A fitted model's guesses for materials that may not exist (not simulated directly):

Q: What does ML-r²SCAN+rVV10 give for InGeTe2 (space group P21/c)?
A: The modulus of elasticity is 26 GPa.

Task: estimate the ML-r²SCAN result for orthorhombic In₂Ir₅Hf₂S (space group Pmma).
Answer: modulus of elasticity 219 GPa

Q: What does ML-r²SCAN give for orthorhombic Sn₂Ag₂TlCl₇ (space group Fmm2)?
A: The modulus of elasticity is 18 GPa.

Q: What does ML-r²SCAN give for orthorhombic Pd₂Ba₂Si (space group Cmmm)?
A: The modulus of elasticity is 42 GPa.

Q: What does ML-r²SCAN give for tetragonal AlCuBa (space group P4/nmm)?
A: The modulus of elasticity is 23 GPa.

Task: estimate the ML-r²SCAN+U result for tetragonal MnBi₂Se₄ (space group P4/ncc).
Answer: modulus of elasticity 35 GPa

Q: What does ML-r²SCAN give for hexagonal Co₂₁Sc₄CaGe₄C₂ (space group P-6m2)?
A: The modulus of elasticity is 172 GPa.

Task: estimate the ML-r²SCAN result for triclinic Ga₂SrSb₂O₇ (space group P-1).
Answer: modulus of elasticity 53 GPa